| Crystal | Space group | System | Method | Remark | Result |
|---|---|---|---|---|---|
| Gd2Ti4O11 | C2/c | zirconium substitutional on gadolinium | ML-HSE06 | further charges may be stable | E_CBM - E(+/0) 0.67 eV |
| Sc6AsTe5 | C2/m | - | ML-r2SCAN | - | wavelength of the dip in reflectivity 589 nm |
| Hf2CSb | R-3m | - | ML-r2SCAN | - | cohesive energy of the solid 6.56 eV/atom |
| W31N48 | P-31m | - | ML-r2SCAN | - | atomisation energy per atom including spin-orbit effects 6.38 eV/atom |
| RbDyTe2 | R-3m | at 300 K | ML-r2SCAN+rVV10 | - | CV/V 1.10 MJ/(m³ K) |
| MoCrPd6 | R-3m | - | ML-r2SCAN | - | total magnetic moment per atom 0.000 Bohr magnetons per atom |
| Sm6MgO8(SO4)2 | R-3m | - | ML-r2SCAN shifted to the HSE06 gap + SOC | - | optical absorption edge at 10 μm⁻¹ (direct transitions only) 6.50 eV |
| K6Co2O7 | Imm2 | T = 300 K | ML-r2SCAN+U | - | percentage contribution of four-phonon processes to the scattering of heat-carrying phonons 19.2 |
| LaAl2SbP | R3m | - | ML-r2SCAN | - | average speed of sound 2.94 km s⁻¹ |
| Rb5LiTi4Br2O16 | P-1 | - | ML-r2SCAN | - | energy offset between the first and second valence bands 0.019 eV |
| AlZn4In3F20 | R32 | - | ML-r2SCAN shifted to the HSE06 gap | - | optical absorption coefficient for vertical transitions at a wavelength of 589 nm 0.0 per μm |
| Pmmn CrSBr(001) on Pnma Sb2S3(100) | - | - | ML-r2SCAN+rVV10 with HSE06 band edges | - | CBM of CrSBr relative to Sb2S3 -1.07 eV |